Machine-learning estimates, not calculations

## MgCu2 (100)/InOF (011)
ML-estimated r²SCAN+rVV10 results
remark: this method failed a lab check: work of separation
work of separation: 2.07 J/m²

## TiB2 (10-11)/PdAs2 (110)
ML-estimated r²SCAN+rVV10 results
work of separation: 2.33 J/m²

## Cs (110)/Pt (110)
ML-estimated r²SCAN+rVV10 results
work of separation: 1.45 J/m²

## NbRh3 (110)/HfB2 (0001)
ML-estimated r²SCAN+rVV10 results
work of separation: 6.07 J/m²

## NdGa2 (0001)/HfMo2 (100)
ML-estimated r²SCAN+rVV10 results
work of separation: 3.75 J/m²

## V3Ge (111)/Ta3B2 (110)
ML-estimated r²SCAN+rVV10 results
work of separation: 5.18 J/m²

## P21/c Pt5Se4(001) on P63/mcm Zr5Ge3(10-10)
ML-estimated r²SCAN+rVV10 results
work of separation: 3.23 J/m²

## ScPt3 (111)/TaNi3 (001)
ML-estimated r²SCAN+rVV10 results
work of separation: 4.22 J/m²

## Ar (110)/Li2CeP2 (0001)
ML-estimated r²SCAN+rVV10 results
work of separation: 0.11 J/m²

## In (110)/monoclinic ZrO2 (110)
ML-estimated r²SCAN+rVV10 results
remark: this method failed a lab check: work of separation
work of separation: 0.74 J/m²

## Cr5B3 (101)/Hf5Si3 (10-10)
ML-estimated r²SCAN+rVV10 results
work of separation: 4.87 J/m²

## YbSi2 (11-21)/YGe (111)
ML-estimated r²SCAN+rVV10 results
work of separation: 2.18 J/m²

## Pm-3m TiRu(100) on P63/mmc Ti2AlN(0001)
ML-estimated r²SCAN+rVV10 results
work of separation: 5.35 J/m²

## PtIn2 (111)/Li3Sb (111)
ML-estimated r²SCAN+rVV10 results
remark: this method failed a lab check: work of separation
work of separation: 1.34 J/m²

## Nb2AlC (0001)/Na3Sb (0001)
ML-estimated r²SCAN+rVV10 results
remark: this method failed a lab check: work of separation
work of separation: 1.39 J/m²

## Hf (10-11)/BaWO4 (001)
ML-estimated r²SCAN+rVV10 results
remark: this method failed a lab check: work of separation
work of separation: 2 J/m²